Machine-learning estimates, not calculations

With surrogate r2SCAN+rVV10, we obtain for cubic ZnTe(111)A on top of hexagonal Al₅C₃N(0001) a work of separation of 0.4 J m-2.
With surrogate r2SCAN+rVV10, we obtain for tetragonal PdHg(101) on top of tetragonal Nb₃Si₂(111) a work of separation of 2.9 J m-2.
With surrogate r2SCAN+rVV10, we obtain for tetragonal Sn(110) on top of orthorhombic KAuO₂(011) (remark: this method failed a lab check: work of separation) a work of separation of 0.6 J m-2.
With surrogate r2SCAN+rVV10, we obtain for tetragonal W₂B(211) on top of orthorhombic NiB(110) a work of separation of 4.9 J m-2.
With surrogate r2SCAN+rVV10, we obtain for F-43m NbFeSb(110) on P-62m SrP(10-10) a work of separation of 2.1 J m-2.
With surrogate r2SCAN+rVV10, we obtain for cubic Fe₃O₄(100) on top of rhombohedral Ti₈C₅(01-12) a work of separation of 3.7 J m-2.
Calculations on monoclinic ZnWO₄(110) on top of hexagonal MoSe₂(0001) with surrogate r2SCAN+rVV10 yield a work of separation of 0.4 J m-2.
With surrogate r2SCAN+rVV10, we obtain for monoclinic Pd₅B₂(100) on top of tetragonal CuAl₂(110) a work of separation of 3.6 J m-2.
With surrogate r2SCAN+rVV10, we obtain for orthorhombic CoB(110) on top of orthorhombic SrZrO₃(010) (remark: this method failed a lab check: work of separation) a work of separation of 2.3 J m-2.
With surrogate r2SCAN+rVV10, we obtain for Pm-3m YbIn(111) on Pm-3m TiRu(100) a work of separation of 3.4 J m-2.
With surrogate r2SCAN+rVV10, we obtain for hexagonal NiSb(0001) on top of hexagonal La(0001) a work of separation of 3.3 J m-2.
With surrogate r2SCAN+rVV10, we obtain for hexagonal Mo₂GaC(10-12) on top of tetragonal CsAgO(110) (remark: this method failed a lab check: work of separation) a work of separation of 1.1 J m-2.